Compound & Symmetry & System & Method & Remark & Result \\
\hline
CaHgSi2As4 & I-4, #82 & - & ML-r2SCANh & - & formation energy -0.3 eV atom⁻¹ \\
Zn2In2S5 & R3m, #160 & sulfur interstitial migration, path: the easiest & ML-HSE06 on a learned potential's paths & - & migration energy 0.5 eV \\
HfPt2Zn & I4/mmm, #139 & - & ML-DFT (r2SCAN) & - & modulus of elasticity in shear 68 GPa \\
Cd(0001)/BiOI monolayer junction & - & - & ML-r2SCAN+rVV10 & - & work of adhesion W_adh for rigid separation 0.3 J/m2 \\
Hf3CoTe & P21/m, #11 & - & ML-DFT (r2SCAN) & - & formation energy -0.4 eV atom⁻¹ \\
Ba6Ca2As2Se5 & R-3m, #166 & (01-18) surface & ML-r2SCAN+rVV10 & - & surface energy γ 0.5 J/m2 \\
β-Al0.75In0.5Ga0.75O3/β-AlGaO3 heterojunction (substrate: β-AlGaO3(001)) & - & - & an ML model of a dielectric-dependent hybrid + SOC & this method failed a lab check & conduction-band offset (β-AlGaO3 minus β-Al0.75In0.5Ga0.75O3) 1.0 eV \\
NbBa2Te3 & P21/m & (001) surface & ML-DFT (r2SCAN) & - & ΔE_HCOO* (r2SCAN) -2.6 eV \\
F-terminated diamond(001) with an AuCu overlayer & - & - & ML-DFT (r2SCAN) & - & interfacial energy γ -3.3 J/m2 \\
4H-SiC covered by a-Y0.8Nb0.2O1.7 & - & - & ML-r2SCAN with hybrid band edges & a learned potential made the glass; this method failed a lab check & electron injection barrier -0.2 eV \\
Mg8Te7Se & F-43m & Mg migration by the interstitial mechanism, charge: 2, path: the easiest & ML-r2SCAN+rVV10 on a learned potential's paths & - & migration energy 0.8 eV \\
monolayer WSi2N4 on VTe2 & - & - & ML-r2SCAN+rVV10 & - & work of adhesion W_adh for rigid separation 0.3 J/m2 \\